These calculated values have been blurred a little, so none is exact.

With the approximate r²SCAN+rVV10 functional, the unrelaxed work of separation for monolayer TiS3 on Sb(0001) works out to about 0.54 J/m².
With approximate r²SCAN+rVV10, the unrelaxed work of separation for a PtTe contact to monolayer MoSSe (Se side down) is about 0.35 J/m².
The approximate r²SCAN prediction for the unrelaxed work of separation of an AlSi electrode on amorphous HfSiO₄ (remark: a learned potential made the glass) is 2.00 J/m².
System: a largely disordered Ni₃Lu electrode on amorphous Al₂O₃, interfacial oxygen 7 nm⁻² (remark: a learned potential made the glass); functional: approximate r²SCAN; unrelaxed work of separation: about 3.21 J/m².
Note on an Al₃Cu electrode on amorphous SiO₂ (remark: a learned potential made the glass): unrelaxed work of separation with approximate r²SCAN is about 0.8 J/m².
In the case of a NiZr electrode on amorphous SiO₂ (remark: a learned potential made the glass), the unrelaxed work of separation from approximate r²SCAN is about 1.97 J/m².
Here the unrelaxed work of separation for a Ti₃Mg electrode on amorphous Al₂O₃ (remark: a learned potential made the glass) is given by approximate r²SCAN as about 3.02 J/m².
The approximate r²SCAN number for the unrelaxed work of separation of NiY on amorphous Al2O3 (remark: a learned potential made the glass) is 2.88 J/m².
For monolayer MoSSe (S side down) on Al(111), the unrelaxed work of separation at the approximate r²SCAN+rVV10 level of theory is 0.83 J/m².
In the case of a crystalline MoAlN₂ electrode on amorphous HfO₂, interfacial oxygen 4.5 nm⁻² (remark: a learned potential made the glass), the unrelaxed work of separation from approximate r²SCAN is 4.54 J/m².
